Properties predicted by machine learning for known or invented materials (not calculations).

Fe3Tc on amorphous Al2O3 with 4.5 O/nm² between them by ML-r2SCAN meta-GGA (remark: a learned potential made the glass; this method failed a lab check) -> effective work function 4.99 eV
Bi3Nb on amorphous Al2O3 by ML-r2SCAN meta-GGA (remark: a learned potential made the glass; this method failed a lab check) -> effective work function 4.39 eV